Estimated by a model fitted to DFT

estimated HSE06 gives a single P atom replacing Hf next to the W_Hf substitutional defect in monoclinic HfO2 in P21/c (remark: shallow levels aren't counted) a E(+2/+1) − E_VBM of 3.56 eV. ML-estimated HSE06 predicts that substitutional Ge on the Al site in the first coordination shell of S substituting for O in α-Al2O3 (remark: shallow levels aren't counted) has a position of the +1/-1 level above the VBM of 5.55 eV.